Estimates for ideal, clean interfaces

Cmcm BaPdS2(110) on a P6_3/mmc MoSe2(0001) substrate by estimated r2SCAN+rVV10 -> work of separation 0.36 J/m²
P6_3/mmc Tb(0001) on a C2/m Ni3Sn4(20-1) substrate by estimated r2SCAN+rVV10 -> work of separation 3.13 J/m²
I-4 Ni3P(110) on Pm-3m AuZn(110) by estimated r2SCAN+rVV10 -> work of separation 2.4 J/m²
Fm-3m Au(100) on a Pnma YCuS2(100) substrate by estimated r2SCAN+rVV10 (remark: this method failed a lab check: work of separation) -> work of separation 1.03 J/m²
Fm-3m Pd(111) on a Fm-3m Rb2PbCl6(110) substrate by estimated r2SCAN+rVV10 (remark: this method failed a lab check: work of separation) -> work of separation 1.25 J/m²
Pm-3m ScF3(110) on a Fdd2 Ba3P4(010) substrate by estimated r2SCAN+rVV10 -> work of separation 0.9 J/m²
Im-3m W(110) on a F-43m ErNiSb(110) substrate by estimated r2SCAN+rVV10 (remark: this method failed a lab check: work of separation) -> work of separation 3.57 J/m²
Im-3m Mo(100) on an I-4 BAsO4(100) substrate by estimated r2SCAN+rVV10 (remark: this method failed a lab check: work of separation) -> work of separation 2.94 J/m²